Surrogate-model predictions for materials that may not exist (not simulated directly):

compound	space group	functional	electron effective mass m* [m₀]
Lu₂O₅Ru	C2/m	ML-r²SCAN	5
K3NbPo3Se	R3m	ML-r2SCAN+rVV10	1.0
Mn2PbI6	C2/m	ML-r2SCAN+U+rVV10	0.8
Ag8SiSe6	Pmn21	ML-r²SCAN	0.16
H₈La₄SeTe	R3̄m	ML-r²SCAN	1.0
Tl3YSb2Se6	C2/m	ML-r2SCAN+rVV10	0.20
FrMgF3	P63/mmc	ML-r²SCAN	0.4
ordered YbSbSe₀.₅S₃.₅	C2	ML-r2SCAN+rVV10	19
C3H8Pb10O4	P-1	ML-r2SCAN+rVV10	0.5
Al₃CaCl₄F₁₃Sr₃	P4/mbm	ML-r²SCAN	0.5
O₆PSrTa	P312	ML-r²SCAN	1.0
BaZrGa(PO4)3	Cc	ML-r2SCAN+U	6